Estimates for ideal, clean interfaces

MoN(112̄0) [P6₃mc]/BiO₂(100) [C2/c] stack; ML-r2SCAN+rVV10 (remark: this method failed a lab check: work of separation); work of separation W_sep: 3.93 J/m2
Cmcm TaB(111) on Fd-3m C(111); ML-r2SCAN+rVV10 (remark: this method failed a lab check: work of separation); work of separation W_sep: 5.65 J/m2
K₂Te(111) [Fm3̄m]/PbS(100) [Fm3̄m] stack; ML-r2SCAN+rVV10; work of separation W_sep: 0.31 J/m2
Cu(001)/Pd-terminated delafossite-structured PdCoO₂(0001) interface; ML-r2SCAN+rVV10 (remark: this method has passed no lab check, and failed one on pairs that react); work of separation W_sep: 4.42 J/m2
ScNi₂(111) [Fd3̄m]/ScCl₃(0001) [R3̄] stack; ML-r2SCAN+rVV10 (remark: this method failed a lab check: work of separation); work of separation W_sep: 0.71 J/m2
TiC(100) [Fm3̄m]/ZrSiO₄(110) [I4₁/amd] stack; ML-r2SCAN+rVV10 (remark: this method failed a lab check: work of separation); work of separation W_sep: 0.91 J/m2
AuBr(001) [P4₂/ncm]/BaMg₂Sb₂(0001) [P3̄m1] stack; ML-r2SCAN+rVV10; work of separation W_sep: 0.34 J/m2
LaSn₃(111) [Pm3̄m]/KYS₂(0001) [R3̄m] stack; ML-r2SCAN+rVV10 (remark: this method failed a lab check: work of separation); work of separation W_sep: 0.23 J/m2
P21/c SrBiO3(010) on Pm-3m SrZrO3(110); ML-r2SCAN+rVV10; work of separation W_sep: 2.5 J/m2
Sr(111) on WSi2(101) (molybdenum disilicide structure); ML-r2SCAN+rVV10 (remark: this method has passed no lab check, and failed one on pairs that react); work of separation W_sep: 2.23 J/m2
GaSe(0001) [P6₃/mmc]/Na₃P(101̄0) [P6₃/mmc] stack; ML-r2SCAN+rVV10; work of separation W_sep: 0.26 J/m2
MoS₂(0001) [R3m]/CaF₂(111) [Fm3̄m] stack; ML-r2SCAN+rVV10; work of separation W_sep: 0.28 J/m2
Cu(100) [Fm3̄m]/AgBr(100) [Fm3̄m] stack; ML-r2SCAN+rVV10 (remark: this method failed a lab check: work of separation); work of separation W_sep: 1.24 J/m2
V₃Sb(110) [Pm3̄n]/YbPd(110) [Pm3̄m] stack; ML-r2SCAN+rVV10; work of separation W_sep: 3.12 J/m2
Pd₂₀Te₇(011̄2) [R3̄]/WC(101̄1) [P6̄m2] stack; ML-r2SCAN+rVV10; work of separation W_sep: 3.28 J/m2
Pm-3m YMg(110) on Pmmn CuTe(001); ML-r2SCAN+rVV10; work of separation W_sep: 1.71 J/m2
Ta₂AlC(0001) [P6₃/mmc]/ErSb(100) [Fm3̄m] stack; ML-r2SCAN+rVV10; work of separation W_sep: 2.64 J/m2
I4mm BaSrTi2O6(110) [perovskite (100)] on Fm-3m RbF(100); ML-r2SCAN+rVV10; work of separation W_sep: 1.7 J/m2
P63/mmc Ti2GaN(0001) on P3121 AlAsO4(0001); ML-r2SCAN+rVV10 (remark: this method failed a lab check: work of separation); work of separation W_sep: 4.77 J/m2
Ba₂ZrS₄(001) [I4/mmm]/RuIn₃(001) [P4₂/mnm] stack; ML-r2SCAN+rVV10; work of separation W_sep: 0.8 J/m2
Cmcm Pd3Te2(110) on P4/mmm PdHg(101); ML-r2SCAN+rVV10; work of separation W_sep: 1.68 J/m2
V₃B₂(201) [P4/mbm]/PtGe₂(010) [Pnnm] stack; ML-r2SCAN+rVV10; work of separation W_sep: 3.2 J/m2
I4/mmm MoSi2(001) on Fm-3m CaO(100); ML-r2SCAN+rVV10 (remark: this method failed a lab check: work of separation); work of separation W_sep: 0.88 J/m2
Tb(0001) [P6₃/mmc]/B₆As(011̄2) [R3̄m] stack; ML-r2SCAN+rVV10 (remark: this method failed a lab check: work of separation); work of separation W_sep: 3.72 J/m2
Pnma IrGe(011) on C2/c Cu6Sn5(001); ML-r2SCAN+rVV10; work of separation W_sep: 2.35 J/m2
Fm-3m Co(111) on I4/mmm TiAl3(101); ML-r2SCAN+rVV10; work of separation W_sep: 3.62 J/m2
PdTe₂(0001) [P3̄m1]/CuAl(001) [C2/m] stack; ML-r2SCAN+rVV10; work of separation W_sep: 1.48 J/m2
ZrSi(001) [Cmcm]/SiS₂(110) [Ibam] stack; ML-r2SCAN+rVV10 (remark: this method failed a lab check: work of separation); work of separation W_sep: 0.66 J/m2
LaZn(110) [Pm3̄m]/Ru(101̄0) [P6₃/mmc] stack; ML-r2SCAN+rVV10; work of separation W_sep: 3.73 J/m2
Ir(001)/B-type pentoxide-structured Nb₂O₅(110) interface; ML-r2SCAN+rVV10 (remark: this method failed a lab check: a work of adhesion's change between two substrates); work of separation W_sep: 1.39 J/m2
LaNi₂(111) [Fd3̄m]/TaP(101) [I4₁md] stack; ML-r2SCAN+rVV10; work of separation W_sep: 3.05 J/m2
R-3m YOF(0001) on P63mc BeO(11-20); ML-r2SCAN+rVV10; work of separation W_sep: 0.91 J/m2